{"formula": "Si3N4", "sg": "P31c", "case": "Al on Si's site", "xc": "an ML model of the study of a defect (r2SCAN, against HSE06's band edges, with one trapped carrier's self-interaction removed)", "remark": "further charges may be stable", "defect formation energy at mid-gap under the most favorable growth conditions [eV]": -0.1}
{"formula": "Sr5Sb2O2", "sg": "Ima2", "case": "La-on-Sr substitution (La_Sr)", "xc": "an ML model of the study of a defect (r2SCAN+rVV10, against HSE06's band edges, with one trapped carrier's self-interaction removed)", "remark": "further charges may be stable", "defect formation energy at mid-gap under the most favorable growth conditions [eV]": -0.1}
{"formula": "BAs", "sg": "P63mc", "case": "interstitial Fe atom (Fe_i)", "xc": "an ML model of the study of a defect (r2SCAN, against HSE06's band edges)", "remark": "further charges may be stable", "defect formation energy at mid-gap under the most favorable growth conditions [eV]": 4.6}
{"formula": "sulvanite-type VCu3Se4", "case": "Ag-on-Cu substitution (Ag_Cu), Δμ at the growth limit of lowest defect ΔHf", "xc": "ML-r2SCAN+rVV10 with HSE06 band edges", "remark": "further charges may be stable", "defect formation energy E^f for a mid-gap Fermi level [eV]": 0.3}